Estimates, from a fitted model

Columns: ML-estimated bandgap [electronvolts]; ML-estimated ΔH_f [eV/atom]; ML-estimated bulk modulus B [GPa]
Pb0.1Sr1.9IrO4 [I41/acd] | 0.45 -2.21 153
Cd3 O4 V1 | 1.60 -1.69 133
Sr2LuTa0.92Nb0.08O6 | 4.41 -3.48 150
SnH5CI2.7Br0.3N2 | 1.62 -0.30 9.9
Y2.9Sm0.1Sc2Al3O12 | 5.89 -3.78 173
CdAl2Se3.92S0.08 | 3.05 -0.99 43.3
La2ZrTe5 | 0.37 -1.53 55
C0.45Ge0.55 | 2.37 0.19 178
K1 S3 Sn3 | 1.72 -0.69 21.2
Cd0.9Fe2.1AgPS6 | 1.67 -0.52 51
Cu2 Ge1 Mn1 O4 | 2.00 -1.45 109
Cr1 O2 Tl1 | 1.50 -1.70 116
InSiTe | 1.23 -0.27 32.9
Ba1 Ge1 Na2 Te4 | 1.39 -0.98 21.4
monoclinic CdBi0.4Sb3.6Pb2S9 [No. 12] | 1.37 -0.39 33.6
Gd2 Mo1 O10 Se2 | 3.53 -2.27 78